Surrogate-model predictions

| Crystal | Space group | Case | Functional | Remark | Result |
|---|---|---|---|---|---|
| wurtzite GaN | - | As-Co pair (As_N–Coᵢ) | ML-predicted HSE06 | shallow levels aren't counted | charge-state transition level (+1/+2) referenced to the VBM 1.43 eV |
| alpha-quartz SiO₂ | - | Ba-Li pair (Ba_Si–Liᵢ) | ML-predicted HSE06 | shallow levels aren't counted | charge-state transition level (−1/0) referenced to the VBM 2.39 eV |
| zinc-blende BN | - | Ge-Cr pair (Ge_B–Crᵢ) | estimated HSE06 | shallow levels aren't counted | charge-state transition level (0/+1) referenced to the VBM 4.12 eV |
| molybdenite (MoS₂) | #194 | substitutional N on the S site neighboring a vanadium interstitial defect | surrogate HSE06 | shallow levels aren't counted | charge-state transition level (0/+1) referenced to the VBM 1.28 eV |
| 4H-SiC | - | C-Ga pair (C_Si–Ga_C) | ML-predicted HSE06 | shallow levels aren't counted | charge-state transition level (−1/0) referenced to the VBM 1.59 eV |
| β-Si₃N₄ | #176 | vacancy-Li pair (V_N–Liᵢ) | surrogate HSE06 | shallow levels aren't counted | charge-state transition level (−2/−1) referenced to the VBM 4.81 eV |
| monoclinic Ga₂O₃ | - | Cu-O pair (Cuᵢ–Oᵢ) | estimated HSE06 | shallow levels aren't counted | charge-state transition level (0/+1) referenced to the VBM 2.66 eV |
| 2H-WS₂ | - | C-Sc pair (C_S–Sc_W) | ML-HSE06 | shallow levels aren't counted | charge-state transition level (−1/0) referenced to the VBM 0.2 eV |
| CuAu-I ordered InGaAs2 | P-4m2 | interstitial C next to interstitial Mn, an ordered alloy | ML-HSE06 | shallow levels aren't counted | charge-state transition level (+1/+2) referenced to the VBM 0.05 eV |
| HfZrO₄ | #7 | La-Lu pair (La_Zr–Lu_Hf), ordered alloy phase | surrogate HSE06 | shallow levels aren't counted | charge-state transition level (+1/+2) referenced to the VBM 0.46 eV |
| zinc-blende GaAs | #216 | Ag-Te pair (Ag_Ga–Te_As) | ML-estimated HSE06 | shallow levels aren't counted | charge-state transition level (−1/0) referenced to the VBM 0.3 eV |
| 2H-AlN | - | C-Co pair (C_N–Coᵢ) | ML-HSE06 | shallow levels aren't counted | charge-state transition level (0/+1) referenced to the VBM 2.36 eV |
| monoclinic HfO2 | P21/c | Al on Hf's site next to Si on O's site | estimated HSE06 | shallow levels aren't counted | charge-state transition level (−3/−2) referenced to the VBM 3.92 eV |
| cubic Sc₂O₃ | - | Ge-Cu pair (Ge_Sc–Cuᵢ) | estimated HSE06 | shallow levels aren't counted | charge-state transition level (+3/+4) referenced to the VBM 0.25 eV |
| rhombohedral LaAlO3 | R-3c | interstitial H next to interstitial La | estimated HSE06 | shallow levels aren't counted | charge-state transition level (+2/+4) referenced to the VBM 3.42 eV |
| diamond cubic Si | - | C-Cl pair (C_Si–Cl_Si) | ML-predicted HSE06 | shallow levels aren't counted | charge-state transition level (−1/0) referenced to the VBM 1.08 eV |
| cubic Y2O3 | Ia-3 | C on O's site next to W on Y's site | ML-HSE06 | shallow levels aren't counted | charge-state transition level (+5/+6) referenced to the VBM 1.72 eV |
| ZrSiO₄ | #141 | La-Re pair (La_Zr–Re_Zr) | estimated HSE06 | shallow levels aren't counted | charge-state transition level (0/+1) referenced to the VBM 3.04 eV |
| alpha-Al₂O₃ | - | Mg-Mg pair (Mg_Al–Mg_Al) | ML-HSE06 | shallow levels aren't counted | charge-state transition level (0/+1) referenced to the VBM 0.33 eV |
| monoclinic ZrO2 | P21/c | Ca on Zr's site next to interstitial Ni | estimated HSE06 | shallow levels aren't counted | charge-state transition level (−1/0) referenced to the VBM 2.67 eV |